Compound	Symmetry	System	Method	Remark	Transition level above valence band (0/-1) [eV]
KRb2MgCuP2	No. 136	vacancy on the Rb sublattice	ML-HSE06 hybrid DFT	further charges may be stable	0.1
ZnSiAs2 (zinc silicon arsenide)	No. 122	substitutional Ge on the Si site	ML-r2SCAN with HSE06 band edges	further charges may be stable	1.7
Al2SiSe	No. 122	substitutional Fe on the Al site	ML-HSE06 hybrid DFT	further charges may be stable	1.0
Mg2P2Se6	No. 148	substitutional Cl on the Se site	ML-r2SCAN+rVV10 with HSE06 band edges	further charges may be stable	1.3
Ca2Mg2GeSi	No. 99	substitutional Li on the Ca site	ML-r2SCAN with HSE06 band edges	further charges may be stable	0.0
Ga2GeTe	I-42d	N on Te's site	ML-r2SCAN+rVV10 with HSE06 band edges	further charges may be stable	0.0
magnesium zinc oxide Mg2ZnO3	No. 139	Zn-on-Mg antisite defect	ML-DD-RSH-CAM	further charges may be stable	6.1
PbSe2 (lead diselenide)	No. 205	substitutional As on the Se site	ML-r2SCAN+rVV10 with HSE06 band edges	further charges may be stable	0.0